Output of a DFT surrogate for materials that may not exist:

When HfVCu8 (Im-3m) is calculated with ML-r²SCAN, the permittivity at 633 nm (ε1) is -1.8.
When C12H28Cl2CuP4O10 (P-1) is calculated with ML-r2SCAN+rVV10, the predicted least direct gap is 1.74 eV.